Machine-learning estimates, not calculations

Formula; Case; Functional; Result
β-SiC; B_{C}–Be_{Si}; ML-HSE06; E_bind (positive = bound) for B_{C} (q = +1) + Be_{Si} (q = 0) + h⁺ -> (B_{C}–Be_{Si}) (q = +2) 2.46 eV
Si; Mg_{Si}–Te_{Si}; ML-HSE06; E_bind (positive = bound) for Mg_{Si} (q = -2) + Te_{Si} (q = +2) -> (Mg_{Si}–Te_{Si}) (q = 0) 2.4 eV